crystal  symmetry  case  theory  remark  result
UGeTe4  Cmc2_1, No. 36  V(Te)  ML-DD-RSH-CAM  further charges may be stable  transition level ε(+1/0) measured from the VBM 0.43 eV
ordered FeGa0.5Al1.5  C2/m, No. 12  -  ML-DFT-r2SCAN  -  shear modulus 76 GPa
Ta2Se/monolayer HfS2 contact  -  -  ML-r2SCAN+rVV10  -  work per unit area to rigidly separate the interface 0.38 J m⁻²
Cu3FeS4  Cc, No. 9  (2 0 -1) face  ML-DFT-r2SCAN  -  surface energy 0.49 J m⁻²
AuGa electrode on a-Al2O3  -  -  ML-DFT-r2SCAN  a learned potential made the glass  unrelaxed Wad 0.84 J m⁻²
amorphous P16Sb28Te56  -  -  ML-r2SCAN+rVV10  a learned potential made the glass  mass density 5.51 g/cc
HgPbS2  Pmc2_1, No. 26  -  ML-DFT-r2SCAN  -  formation energy per atom -0.42 eV per atom
HfN (100)/Nd2S3 (100) interface  -  -  ML-r2SCAN+rVV10 with HSE06 band edges  this method failed a lab check; 4f levels left out  electron injection barrier -0.40 eV
amorphous Y60Zr40 oxide  -  -  ML-r2SCAN+rVV10  a learned potential made the glass  per-atom formation energy -3.77 eV per atom
BaAg2S2  P-3m1, No. 164  Li(Ba), under the most favorable growth conditions for the defect  ML-r2SCAN with HSE06 band edges  further charges may be stable  E_form (EF at midgap) 0.30 eV
amorphous Hf0.9Nb0.1O1.49N0.37 on SiGe  -  -  ML-r2SCAN with hybrid band edges  a learned potential made the glass; this method failed a lab check  electron barrier from the semiconductor into the insulator 1.19 eV
amorphous Si31Sn7Te62  -  -  ML-r2SCAN+rVV10  a learned potential made the glass  per-atom formation energy 0.01 eV per atom
amorphous 60.1HfO2–23.8Al2O3–16.1Nb2O5 (mol%)  -  -  ML-r2SCAN+rVV10  a learned potential made the glass  modulus of elasticity 134 GPa
Sr2AlZnS5  Cmc21  -  ML-r2SCAN+rVV10  -  predicted E_gap 0.00 eV
CaVO3Cl  Pnma  -  ML-DFT-HSE06  -  electronic part of the relative permittivity (εel) 3.60
V3Ru2  I4/mmm  neutral Ru vacancy, Ru-rich  ML-DFT-r2SCAN  -  energy of formation 2.09 eV
ZrSiTe/monolayer BiOI contact  -  -  ML-r2SCAN+rVV10 with HSE06 band edges  this method failed a lab check  electron injection barrier 0.10 eV
Ta2Pd9Cu  P4/mmm  -  ML-DFT-r2SCAN  -  bare plasma frequency ωpl 2.86 eV
amorphous 46.2Ta2O5–24.8Al2O3–29.1SiO2 (mol%)  -  -  ML-DFT-r2SCAN  a learned potential made the glass  predicted bandgap with tail states 3.72 eV
HoAuSn (110)/Ba2OTe (001) interface, coincidence cell 2  -  -  ML-r2SCAN+rVV10  this method failed a lab check  interfacial work of separation 0.67 J m⁻²
InC2IO6  C2/c, No. 15  -  ML-DFT-r2SCAN  -  electron band mass 2.51 m_e
PdCu3 (111)/TiO2 (101) [P4_2/mnm] interface, coincidence cell 2  -  -  ML-r2SCAN+rVV10 with HSE06 band edges  this method failed a lab check  electron injection barrier 0.57 eV
In3AlSe3  Pnnm  -  ML-DFT-HSE06  -  predicted E_gap 0.76 eV
ceria (CeO2)  Fm-3m, No. 225  Sb(O)  ML-r2SCAN with HSE06 band edges  further charges may be stable  transition level ε(0/−1) measured from the VBM 2.52 eV